monoclinic W₂TiScC₃ [Cm], (112̄)-oriented surface by ML-r²SCAN => surface energy σ 2.04 J/m²
junction between AgTaₓNb₁₋ₓO₃ (x = 0.25) and SrHfO₃, (001) orientation, at the in-plane lattice constant of KTaO₃ by an ML model of a dielectric-dependent hybrid + SOC (remark: this method failed a lab check) => conduction-band offset (SrHfO₃ minus AgTa₀.₂₅Nb₀.₇₅O₃) 2.81 eV
monoclinic CdCo₆Rh₄Si₅ [Pm], (100)-oriented surface by ML-PBEsol => surface energy σ 1.93 J/m²
a-Si₀.₃₈Al₀.₃₃Sr₀.₂₉O₁.₅₅ by ML-HSE06 (remark: a learned potential made the glass) => estimated bandgap energy with band tails included 5.34 eV
Ir (110)/single-layer ZrSe₂ by ML-r2SCAN+rVV10 with HSE06 band edges (remark: this method failed a lab check) => barrier height ΦBn 0.48 eV
orthorhombic RhInZn₂Li₂Se₅ [Cmm2] by ML-HSE06 => estimated band-gap energy 1.06 eV
a-As₀.₃₃Se₀.₃₂Ge₀.₁₄Si₀.₁₁Te₀.₁ by an ML model of a learned potential => density 4.23 g/cc
monolayer MoTe2 on AuIn2(111) by ML-r2SCAN+rVV10 with HSE06 band edges (remark: this method failed a lab check) => barrier height ΦBn 0.53 eV